Estimates, from a fitted model

For each compound: ML-estimated ionization energy [electronvolts]; ML-estimated formation enthalpy [eV/atom]; ML-estimated Debye characteristic temperature [K]
LaAgZrS4, 6.04, -1.7, 251
SnH5CCl3N2 (Amm2), 6.79, -0.49, 199
Li3Sr4Sb5Cd2, 3.69, -0.9, 234
LiSmS2, 5.89, -2.1, 309
SnTe2H5CBr3, 5.78, -0.30, 139
CdH2, 5.83, 0.17, 243
MnCuOF, 5.04, -1.8, 332
Li2S0.8Se0.2, 5.92, -1.5, 529